Estimated by a model fitted to DFT

With ML-estimated r2SCAN+rVV10, we obtain for the interface between W(110) and IrO2(110) (rutile structure) (remark: this method has passed no lab check, and failed one on pairs that react) a work of separation of 4.22 J/m².
Calculations on a CaSnO3(001) (Pnma)/ZnAl2O4(110) (Fd-3m) stack with ML-estimated r2SCAN+rVV10 yield a work of separation of 2.95 J/m².